{"formula": "KBaVO₄", "sg": "Cc, #9", "case": "300 K", "xc": "ML-r²SCAN+U", "heat-capacity-weighted mean anharmonic linewidth relative to frequency (%)": 5.8}
{"formula": "CdS₂", "sg": "I4₁22, #98", "xc": "ML-r²SCAN+rVV10 and r²SCAN", "piezoelectric coefficient d33 maximized over crystal orientation [pC/N]": 2}
{"formula": "Be₁₄H₃₆Cd₂Cl₈Br₆", "sg": "P1̄, #2", "xc": "ML-r²SCAN+rVV10 shifted to the HSE06 gap", "Δn (long-wavelength limit)": 0.04}
{"formula": "Ra3ZnSb2O9", "sg": "P-3m1", "xc": "ML-r²SCAN+U", "DOS effective mass md* of the conduction band [m₀]": 0.17}
{"formula": "Y₂Ru₄TiSn₃", "sg": "P4̄m2, #115", "xc": "ML-DFT-r2SCAN", "smallest principal Drude plasma energy ħω_p [eV]": 2.0}
{"formula": "Ag₃TiSe₄", "sg": "P4̄3m, #215", "xc": "ML-r²SCAN+rVV10", "remark": "probably metallic, and in good metals electrons carry most of the heat", "glass limit of κ_lat [W/(m·K)]": 0.27}
{"formula": "beryllium selenide", "sg": "P3₂21, #154", "xc": "ML-DFT-HSE06", "normal-incidence reflectance below the band gap": 0.17}
{"formula": "TiRhCr₁₄", "sg": "Cmmm, #65", "xc": "ML-DFT-r2SCAN", "minimum plasma frequency [eV]": 1.9}
{"formula": "PdCrS₂", "sg": "P6₃/mmc, #194", "xc": "ML-DFT-r2SCAN", "mean atomic volume [Å³ per atom]": 16}
{"formula": "Rb₄Na₈V₃Sb₉", "sg": "Fd3̄m, #227", "xc": "ML-r²SCAN with spin–orbit coupling", "spin splitting of the conduction band [meV]": 0}
{"formula": "Pt₈Si", "sg": "I4/mmm, #139", "xc": "ML-DFT-r2SCAN", "interband contribution to ε2 at 3 eV": 13}
{"formula": "Rb₃Zr₂VO₉", "sg": "C2/m, #12", "xc": "ML-r²SCAN+U", "phonon free energy at 1000 K [meV atom⁻¹]": -283}
{"formula": "Sb (0001) in contact with PtCoO₂ (011̄2)", "xc": "ML-r²SCAN+rVV10", "remark": "this method failed a lab check", "equilibrium wetting angle θeq [°]": 1}
{"formula": "TaNbRu", "sg": "Ima2, #46", "xc": "ML-DFT-r2SCAN", "Young's modulus [GPa]": 229}
{"formula": "HgZnSe2", "sg": "Cm", "xc": "ML-r²SCAN+rVV10", "phonon band center [1/cm]": 126}
{"formula": "Sc₉Al₈Te₁₆Se₂", "sg": "P222₁, #17", "xc": "ML-r²SCAN+rVV10", "crystal binding energy relative to isolated atoms [eV atom⁻¹]": 4.3}
{"formula": "P4/nmm SnO (001)/Pn3̄m SiC₂N₄ (110) junction", "xc": "ML-r²SCAN+rVV10 with HSE06 band edges", "conduction band offset of SnO with respect to SiC₂N₄ [eV]": -2.8}
{"formula": "Bi3ScO6", "sg": "R-3", "case": "Eu on Bi's site, in the growth that favours it most", "xc": "ML-r²SCAN with HSE06 band edges", "remark": "further charges may be stable", "E_form at the VBM (q = 0) [eV]": 0.4}
{"formula": "La₁₁H₁₃CuNO₆", "sg": "P2₁, #4", "xc": "ML-r²SCAN+rVV10", "B/G ratio": 2.0}
{"formula": "Ag₂HgSiTe₄", "sg": "Pmn2₁, #31", "case": "aluminum-on-silicon substitution", "xc": "ML-DFT-HSE06", "remark": "further charges may be stable", "acceptor level (−1/0) below Ec [eV]": 0.8}
{"formula": "BaFeScP2", "sg": "I-4m2", "xc": "ML-DFT-r2SCAN", "rms Fermi velocity ⟨v_F²⟩^(1/2) [×10⁵ m/s]": 2.2}
{"formula": "Li₄Ti₄In₂Si(112)", "sg": "C2/m, #12", "xc": "ML-DFT-r2SCAN", "mean in-plane tensile surface stress [N/m]": 0.7}
{"formula": "In₀.₅₆₂₅Al₀.₁₈₇₅Ga₀.₂₅As/AlAs₀.₆₂₅Sb₀.₃₇₅ heterojunction (substrate: GaSb(110))", "xc": "ML-HSE06 with spin–orbit coupling", "predicted bandgap of In₀.₅₆₂₅Al₀.₁₈₇₅Ga₀.₂₅As [eV]": 0.39}
{"formula": "Sc5Bi2As2", "sg": "Cmce", "xc": "ML-DFT-r2SCAN", "spin-orbit-corrected formation energy per atom [eV atom⁻¹]": -1.1}